Surrogate-model predictions

- rutile GeO2, C-vacancy pair (C_{Ge}–v_{O}): surrogate HSE06 hybrid DFT (remark: shallow levels aren't counted) transition level above valence band (+2/0) 2.86 eV
- MgO (Fm-3m), Re migration by the vacancy mechanism, rock-salt, on Mg's site, paired with a vacancy of Mg, charge +1: surrogate HSE06 hybrid DFT migration barrier 3.44 eV
- CdTe, interstitial F (F_{i}) diffusion, q=-1: surrogate r2SCAN meta-GGA migration barrier 0.92 eV
- La2O3 (P-3m1), Ba migration by the interstitial mechanism, hexagonal, charge +2: ML-HSE06 hybrid DFT migration barrier 1.22 eV
- β-Si3N4 (P63/m), C on Si's site next to Ta on Si's site: ML-HSE06 hybrid DFT binding energy (positive if they attract) (C_Si(+1) + Ta_Si(+1) → C_Si–Ta_Si(+2)) 0.27 eV
- alpha-quartz SiO2 (P3221), Nb on Si's site next to interstitial H: surrogate HSE06 hybrid DFT binding energy (positive if they attract) (Nb_Si(0) + H_i(0) → Nb_Si–H_i(0)) 2.48 eV
- Al2O3 (R-3c), Ru migration by the interstitial mechanism, corundum, charge +3: surrogate r2SCAN meta-GGA migration barrier 4.14 eV
- zircon-type HfSiO4, Cl-Fe pair (Cl_{O}–Fe_{i}): ML-estimated HSE06 hybrid DFT (remark: shallow levels aren't counted) transition level above valence band (+2/+1) 3.56 eV
- SiC (P63mc), Zr migration by the vacancy mechanism, 4H, on Si's site, paired with a vacancy of Si, charge 0: ML-HSE06 hybrid DFT migration barrier 5.65 eV
- HfZrO4 (Pc), Lu on Zr's site next to N on O's site, an ordered alloy: ML-HSE06 hybrid DFT binding energy (positive if they attract) (Lu_Zr(-1) + N_O(+2) → Lu_Zr–N_O(+1)) 0.48 eV
- o-HfO2 (Pca21), Ta-Te pair (Ta_{Hf}–Te_{O}): surrogate HSE06 hybrid DFT (remark: shallow levels aren't counted) transition level below conduction band (+5/+3) 5.02 eV
- InGaZnO4 (P2/m), Ge on In's site next to interstitial H, an ordered alloy: ML-estimated HSE06 hybrid DFT binding energy (positive if they attract) (between neutral defects) -0.18 eV
- Si2N2O (Cmc21), F migration by the interstitial mechanism, orthorhombic, charge +1: ML-HSE06 hybrid DFT migration barrier 1.75 eV
- GaAs (F-43m), Sc migration by the interstitial mechanism, zinc-blende, charge +3: estimated HSE06 hybrid DFT migration barrier 1.54 eV
- ZnO, Te-H pair (Te_{O}–H_{i}): ML-predicted HSE06 hybrid DFT binding energy (positive if they attract) (Fermi level at the conduction band's bottom) 0.17 eV
- zinc-blende ZnS (F-43m), Ge on Zn's site next to Nb on Zn's site: ML-HSE06 hybrid DFT (remark: shallow levels aren't counted) transition level above valence band (+3/+1) 1.27 eV